{"compound": "Zn₄ScSr₂O₈", "space_group": "Cmmm", "method": "ML-r2SCAN meta-GGA", "plasma frequency [eV]": 2.1}
{"compound": "CoGeBe₂", "space_group": "Fm-3m", "method": "ML-DFT (PBEsol)", "resistivity at 300 K [μΩ cm]": 13}
{"compound": "(-211)-oriented Sn₂Mn₁₃ surface", "space_group": "P-1", "method": "ML-r2SCAN meta-GGA", "work function [eV]": 4.2}
{"compound": "Al₃Ta₄Sc₂C₃", "space_group": "C2/c", "method": "ML-DFT (PBEsol)", "resistivity at 300 K [μΩ cm]": 40}